Surrogate-model predictions

| Compound | Theory | Remark | Interface separation energy [J/m^2] |
|---|---|---|---|
| Pt₂Si (101) [I4/mmm]/Mo₃Si (100) [Pm-3n] | ML-r2SCAN+rVV10 | - | 3.82 |
| LaGa₂ (10-12) [P6/mmm]/Mg₃NF₃ (100) [Pm-3m] | ML-r2SCAN+rVV10 | this method failed a lab check: work of separation | 1.08 |
| TiAl (110) [P4/mmm]/SrP (10-10) [P-62m] | ML-r2SCAN+rVV10 | this method failed a lab check: work of separation | 1.75 |
| WP₂ (021) [Cmc2₁]/WSi₂ (001) [I4/mmm] | ML-r2SCAN+rVV10 | - | 2.22 |
| Ge (100) [Fd-3m]/Ba₂CaWO₆ (110) [I4/m] | ML-r2SCAN+rVV10 | - | 1.34 |
| SrSnO₃ (001) [Pnma]/Li₂S (110) [Fm-3m] | ML-r2SCAN+rVV10 | - | 1.38 |
| NbRh₃ (100) [Pm-3m]/V₃B₂ (110) [P4/mbm] | ML-r2SCAN+rVV10 | - | 5.46 |
| Pt₃Si (110) [C2/m]/Ta₂C (0001) [P-3m1] | ML-r2SCAN+rVV10 | - | 5.55 |
| Zr₉S₂ (101) [I4₁/amd]/CoGa (110) [Pm-3m] | ML-r2SCAN+rVV10 | - | 3.36 |
| ZrSi₂ (001) [Cmcm]/Mo (100) [Im-3m] | ML-r2SCAN+rVV10 | - | 4.52 |
| Im-3m Fe(100) on P-3m1 AgScSe2(0001) | ML-r2SCAN+rVV10 | this method failed a lab check: work of separation | 1.3 |
| Ru (10-11) [P6₃/mmc]/ErMg (110) [Pm-3m] | ML-r2SCAN+rVV10 | - | 4.12 |